Surrogate-model predictions

Crystal; Functional; Remark; Work per unit area to separate the interface into two free surfaces [J m⁻²]
I4/mmm K2MgH4(001) on I-42d MgSiAs2(001); surrogate r2SCAN+rVV10; -; 0.8
hexagonal NbSi2(0001) deposited on cubic GaN(111)A; surrogate r2SCAN+rVV10; this method failed a lab check: work of separation; 3.8
hexagonal Hf(10-11) deposited on trigonal PtS2(0001); surrogate r2SCAN+rVV10; this method failed a lab check: work of separation; 3.3
cubic Rb2Te(110) deposited on t-HfO2(001); surrogate r2SCAN+rVV10; -; 0.5
orthorhombic YSi(010) deposited on tetragonal CdSnAs2(110); surrogate r2SCAN+rVV10; this method failed a lab check: work of separation; 1.6
tetragonal Nb3B2(110) deposited on hexagonal MoP(0001); surrogate r2SCAN+rVV10; -; 5.6
cubic LaPb3(100) deposited on D8m W5Si3(100); surrogate r2SCAN+rVV10; -; 2.1
hexagonal Ru(10-10) deposited on bct In(001); surrogate r2SCAN+rVV10; -; 3.1
α-Al(110) deposited on bct In(101); surrogate r2SCAN+rVV10; -; 1.3
orthorhombic YGe(001) deposited on α-W(111); surrogate r2SCAN+rVV10; -; 3.2
D019 Ti3Al(20-21) deposited on L12 NbRh3(100); surrogate r2SCAN+rVV10; -; 5.9
hexagonal Sr(10-11) deposited on orthorhombic FeB(110); surrogate r2SCAN+rVV10; -; 2.1